Estimates for ideal, clean interfaces

| formula | functional | remark | work of separation [J/m²] |
|---|---|---|---|
| NbO(100) grown on CdAs2O6(10-12) | ML-estimated r2SCAN+rVV10 | this method failed a lab check: work of separation | 3.42 |
| FeRh(110) grown on SnSe(100) (Pnma) | ML-estimated r2SCAN+rVV10 | this method failed a lab check: work of separation | 1.59 |
| PbS(100) grown on BiPO4(10-10) | ML-estimated r2SCAN+rVV10 | - | 0.32 |
| NbB2(10-11) grown on CaZnF4(112) | ML-estimated r2SCAN+rVV10 | this method failed a lab check: work of separation | 0.99 |
| In(101) deposited on Sr2TiO4(001) | ML-estimated r2SCAN+rVV10 | this method failed a lab check: a work of adhesion's change between two substrates | 0.72 |
| WC(11-20) grown on TaTe4(100) | ML-estimated r2SCAN+rVV10 | - | 1.49 |
| CrB4(101) grown on BaCu2O2(001) | ML-estimated r2SCAN+rVV10 | this method failed a lab check: work of separation | 1.37 |
| Fd-3m Si(100) on P-3m1 Nd2O2Se(01-11) | ML-estimated r2SCAN+rVV10 | - | 1.28 |
| NiSi2(111) grown on ZnWO4(110) | ML-estimated r2SCAN+rVV10 | this method failed a lab check: work of separation | 1.36 |
| Pd2B(110) grown on Ti2GaC(10-10) | ML-estimated r2SCAN+rVV10 | - | 2.52 |
| R-3m MoB2(10-11) on P6/mmm TiB2(10-11) | ML-estimated r2SCAN+rVV10 | - | 4.61 |
| ZrTe2(0001) grown on SiS2(100) | ML-estimated r2SCAN+rVV10 | this method failed a lab check: work of separation | 0.17 |
| F-43m BeTe(110) on Fd-3m MgAl2O4(110) | ML-estimated r2SCAN+rVV10 | - | 1.46 |
| Ba2MgWO6(100) grown on cubic C(100) | ML-estimated r2SCAN+rVV10 | - | 3.05 |
| Ni3N(0001) grown on Bi(01-15) | ML-estimated r2SCAN+rVV10 | - | 1.99 |
| Mo3Ga(110) grown on BeSiN2(010) | ML-estimated r2SCAN+rVV10 | this method failed a lab check: work of separation | 2.93 |